Machine-learning estimates, not calculations

AgGaS2 (101)/Sm2O2Te (103) interface / estimated r2SCAN+rVV10 / work of separation (WoS) 0.7 J/m^2
Hf2Ge (211)/Cr (110) interface / estimated r2SCAN+rVV10 / work of separation (WoS) 3.4 J/m^2
Fm-3m InTe(110) on Fd-3m HfMo2(110) / estimated r2SCAN+rVV10 / work of separation (WoS) 2.8 J/m^2
ScAl3 (111)/Ba2TiSi2O8 (100) interface / estimated r2SCAN+rVV10 (remark: this method failed a lab check: work of separation) / work of separation (WoS) 1 J/m^2
Pt3Sn (111) coating on TiN (001) / estimated r2SCAN+rVV10 (remark: this method has passed no lab check, and failed one on pairs that react) / interfacial cleavage energy 2.1 J/m^2
NiAl (110)/Ag2SeO4 (011) interface / estimated r2SCAN+rVV10 (remark: this method failed a lab check: work of separation) / work of separation (WoS) 1.9 J/m^2
I4/mmm MoSi2(101) on Pnma YF3(010) / estimated r2SCAN+rVV10 (remark: this method failed a lab check: work of separation) / work of separation (WoS) 0.3 J/m^2
MoC (10-10)/As2O5 (100) interface / estimated r2SCAN+rVV10 (remark: this method failed a lab check: work of separation) / work of separation (WoS) 1.9 J/m^2
cubic GeTe (100)/Nb2Se9 (010) interface / estimated r2SCAN+rVV10 / work of separation (WoS) 0.6 J/m^2
Ni2Ge (100)/IrGe (011) interface / estimated r2SCAN+rVV10 / work of separation (WoS) 2.5 J/m^2
R-3m Ti5Al2C3(0001) on P-4m2 Si3Ge(112) [diamond structure (110)] / estimated r2SCAN+rVV10 (remark: this method failed a lab check: work of separation) / work of separation (WoS) 3.9 J/m^2
I4/mmm MoSi2(101) on Pm-3m MgAu(100) / estimated r2SCAN+rVV10 / work of separation (WoS) 2.5 J/m^2
Pnma AlO2H(100) on F-43m CdS(110) / estimated r2SCAN+rVV10 / work of separation (WoS) 0.6 J/m^2
C2/m CoGe(001) on Fm-3m Co(111) / estimated r2SCAN+rVV10 / work of separation (WoS) 3.2 J/m^2
NbAs (001)/OsSi (110) interface / estimated r2SCAN+rVV10 (remark: this method failed a lab check: work of separation) / work of separation (WoS) 4.6 J/m^2
AlTi4N3 (0001)/SrPd5 (10-10) interface / estimated r2SCAN+rVV10 / work of separation (WoS) 5 J/m^2
LaCu2 (0001)/CaF2 (111) interface / estimated r2SCAN+rVV10 (remark: this method failed a lab check: work of separation) / work of separation (WoS) 0.5 J/m^2
Re(0001) on SnO(001) (litharge structure) / estimated r2SCAN+rVV10 (remark: this method failed a lab check: a work of adhesion's change between two substrates) / interfacial cleavage energy 1.6 J/m^2
MoP (10-10)/SrCaGe (001) interface / estimated r2SCAN+rVV10 (remark: this method failed a lab check: work of separation) / work of separation (WoS) 1.7 J/m^2
CrO2 (101)/Ti2AlN (0001) interface / estimated r2SCAN+rVV10 / work of separation (WoS) 5.9 J/m^2
cubic ZrO2 (111)/BaBiO3 (001) interface / estimated r2SCAN+rVV10 / work of separation (WoS) 0.8 J/m^2
PtSe2 (0001)/Ba2ZnO3 (001) interface / estimated r2SCAN+rVV10 (remark: this method failed a lab check: work of separation) / work of separation (WoS) 0.5 J/m^2
TaN (10-10) (P-62m)/LiRhO2 (0001) interface / estimated r2SCAN+rVV10 (remark: this method failed a lab check: work of separation) / work of separation (WoS) 2.6 J/m^2
AgCoO2 (10-10)/AlInP2 (100) [zincblende (110)] interface / estimated r2SCAN+rVV10 / work of separation (WoS) 1.4 J/m^2
Im-3m V(110) on F-43m CdSe(100) / estimated r2SCAN+rVV10 (remark: this method failed a lab check: work of separation) / work of separation (WoS) 2.5 J/m^2
Pm-3n Nb3Te(110) on P4/mbm Nb3Si2(100) / estimated r2SCAN+rVV10 / work of separation (WoS) 4.6 J/m^2
HfTe3 (001)/YGe3 (010) interface / estimated r2SCAN+rVV10 / work of separation (WoS) 1.7 J/m^2
Ta3B2 (100)/Ti (10-11) interface / estimated r2SCAN+rVV10 / work of separation (WoS) 4.7 J/m^2
IrF3 (01-12)/ScAl3N4 (010) [wurtzite (11-20)] interface / estimated r2SCAN+rVV10 / work of separation (WoS) 2.7 J/m^2
Pm-3m NbIr3(100) on Cmcm YGe3(010) / estimated r2SCAN+rVV10 / work of separation (WoS) 5.1 J/m^2
I4/mcm CoSn2(110) on P-3m1 Cs2PtC2(10-10) / estimated r2SCAN+rVV10 (remark: this method failed a lab check: work of separation) / work of separation (WoS) 0.5 J/m^2
LiC (101)/NdCuS2 (001) interface / estimated r2SCAN+rVV10 / work of separation (WoS) 0.5 J/m^2